These calculated values have been blurred a little, so none is exact

crystal & symmetry & case & method & binding energy (Fermi level at mid-gap) [eV] \\
\hline
beta-Ga2O3 & C2/m & substitutional Be on the Ga sublattice paired with a Sn_Ga substitution & approximate HSE06 & 0.49 \\